ML-r2SCAN with HSE06 band edges predicts that the Sb_Te defect in Ba1 Ge1 O6 Te1 [#149] (at the allowed chemical potentials that minimize its formation energy) (remark: further charges may be stable) has a formation energy with Fermi level in mid gap of 0.96 eV.

ML-r2SCAN meta-GGA predicts that one oxygen and one niobium atom with their lattice sites swapped in Nb2 O6 Ra1 [#20] (charge: 0) has an energy to exchange two nearby atoms of 8.77 eV.

ML-r2SCAN meta-GGA predicts that the Hf3 N4 Na1(201) surface [#12] has a work function of 2.10 eV.

ML-r2SCAN+rVV10 with HSE06 band edges gives Pmc21 AlGaN2(100) [wurtzite (11-20)] on P63/mmc GaS(0001) a valence offset (film less substrate) of -0.36 eV.

ML-optB86b-vdW predicts that F4 Sn1 [#139] has an estimated band gap of 3.29 eV.

ML-r2SCAN meta-GGA gives a neutral Ba vacancy in Ba2Ge3As2O2 [I4/mmm] (Ba-rich) a formation energy of 5.25 eV.

ML-r2SCAN meta-GGA predicts that B1 Cs1 Ge4 Se10 [#82] has a mean electron effective mass of 0.96 m_e.

ML-r2SCAN meta-GGA gives Ta2Zn4ClO10F3 [P21] a shear modulus of 42.4 GPa.